Formula	Symmetry	System	Functional	Remark	Result
Zr₂NbGe₂	P1, no. 1	-	ML-r2SCAN+rVV10	-	shear modulus of elasticity 90 GPa
Te in Ru at 800 K	-	-	ML-r2SCAN meta-GGA	-	GB segregation free energy -1.00 eV
VHoTi	I4mm, no. 107	-	ML-r2SCAN meta-GGA	-	heat of formation 0.08 eV atom⁻¹
Zr3Ti2Fe2Co7Cu	P3m1	(0001) surface	ML-r2SCAN meta-GGA	-	E_surf 2.24 J/m²
amorphous Ge74Zn26 oxide	-	-	ML-r2SCAN+rVV10	a learned potential made the glass	formation energy per atom -1.69 eV atom⁻¹
Ta₃Co₄B₇	Cmcm, no. 63	-	ML-r2SCAN meta-GGA	-	shear modulus of elasticity 201 GPa
Nd₃Pt₂	R-3, no. 148	(10-10) surface plane	ML-r2SCAN meta-GGA	-	E_vac − EF 2.98 eV
SmAgUO₅	I4mm, no. 107	-	ML-HSE06 hybrid DFT	4f levels left out	estimated band gap Eg 2.94 eV
KTlCl₄	I4₁/a, no. 88	-	ML-r2SCAN+rVV10	without LO-TO splitting	highest Γ-point phonon frequency 289 cm⁻¹
ZnSn4As3Se12	Cmc21	-	ML-r2SCAN+rVV10	-	estimated band gap Eg 0.00 eV
Ba₄IrO₆(O₂)	P3₁21, no. 152	-	ML-HSE06 hybrid DFT	-	estimated band gap Eg 1.46 eV
Y₂ThSiON₄	I4/mcm, no. 140	-	ML-r2SCAN meta-GGA	without LO-TO splitting	highest Γ-point phonon frequency 904 cm⁻¹
monoclinic Ta₂Se₃(10-1) on trigonal Ti₃O(10-11)	-	-	ML-r2SCAN+rVV10	this method failed a lab check	work per unit area to separate the interface into two free surfaces 2.15 J/m²
SnFe₂Si₂O₇	Pmmn, no. 59	(001) surface plane, from the bulk band edges	ML-HSE06 hybrid DFT	-	VBM depth below vacuum 5.33 eV
Sc₃PbO	Pm-3m, no. 221	-	ML-r2SCAN meta-GGA	without LO-TO splitting	highest Γ-point phonon frequency 391 cm⁻¹
PrNiZn	Pnma, no. 62	-	ML-r2SCAN meta-GGA	-	B0 79 GPa